Learned estimates of DFT results for materials that may not exist

non-crystalline Al-Sr-La-O (cation ratio Al:Sr:La = 56:41:3) was studied in ML-DFT (r2SCAN) (remark: a learned potential made the glass), where its predicted E_gap (incl. tail states) equals 3.76 eV.